Output of a DFT surrogate for known or invented materials (not simulated directly).

* Rh3RuZn4 in I4/mmm: ML-DFT (r2SCAN) ρ(300 K) 6.8 uOhm cm
* Ti2NiRu(110) slab in Fm-3m: ML-DFT (r2SCAN) work function φ 4.33 eV
* LaAu in R-3c, La and Au on each other's sites, charge: 0: ML-DFT (r2SCAN) site-exchange energy for two neighboring atoms 2.84 eV
* ZrTa3N4 in Cmmm, neutral N-site vacancy, μ_N at the N-rich limit: ML-DFT (r2SCAN) formation energy E_f 1.27 eV
* BeNiHfS4 in P3m1: ML-hybrid DFT (HSE06) predicted band-gap energy 1.10 eV
* Sr2CePdO6 in Fm-3m: ML-DFT (r2SCAN) effective mass (holes) 2.06 mₑ
* amorphous Ge62Al38 oxynitride with 14% N: an ML model of a learned potential density ρ 3.49 g/cm^3
* LaOF in R-3m, (01-18) surface: ML-DFT (r2SCAN) ionisation energy 5.62 eV
* RuAl (100) (Pm-3m) deposited on GeSb2Te4 (0001) (R-3m), coincidence cell 2: ML-r2SCAN+rVV10 with HSE06 band edges (remark: this method failed a lab check) n-SBH 0.02 eV
* Ca0.15S0.85 glass: ML-r2SCAN with HSE06's shift (remark: a learned potential made the glass; this method failed a lab check) predicted Tauc-plot optical bandgap 2.50 eV
* NbW2Mo5 in I4/mmm, (105) surface: ML-DFT (r2SCAN) E_surf 3.32 J/m^2
* ordered Cs0.5Na0.5InTe2 in P4/mcc: ML-r2SCAN+rVV10 electron effective mass 0.30 mₑ
* ordered Mg0.75Zn0.25Ta2O4 in C2: ML-r2SCAN+U effective mass (holes) 2.39 mₑ
* Hf0.56Ta0.35Ti0.09O2.175 glass: ML-DFT (r2SCAN) (remark: a learned potential made the glass) static dielectric constant 19.4
* CsCdBr3 in P63/mmc, Ba on Cs's site, in the growth that favours it most: ML-r2SCAN+rVV10 with HSE06 band edges (remark: further charges may be stable) E_form (EF at midgap) 0.42 eV
* Sr2Nd2Mn3Si2H8 in P1: ML-DFT (r2SCAN) (remark: 4f levels left out) predicted band-gap energy 0.12 eV
* Si24H22Cl2N4O6 in P-1: ML-hybrid DFT (HSE06) predicted band-gap energy 3.18 eV
* Sr2PtFeGa4 in Amm2: ML-DFT (r2SCAN) modulus of rigidity 29.6 GPa
* HgGeBr3 in Pnma: ML-DFT (r2SCAN) predicted band-gap energy 1.76 eV
* NiAl(110) on N-ended MoN(11−20) (δ-MoN structure): ML-r2SCAN+rVV10 (remark: this method failed a lab check) work of separation W_sep 1.78 J/m^2
* HSbO2 in P2_1/c: ML-DFT (r2SCAN) electronic contribution to the dielectric constant from r2SCAN 4.02
* LiN2F2 in C2/m: ML-r2SCAN+rVV10 heat of formation -1.60 eV per atom
* EuCuSeF in P4/nmm, (100) surface, from the bulk band edges: ML-hybrid DFT (HSE06) ionisation energy 3.84 eV
* CoSi2 (110)–monolayer BiOI interface: ML-r2SCAN+rVV10 ideal work of separation (unrelaxed) 0.32 J/m^2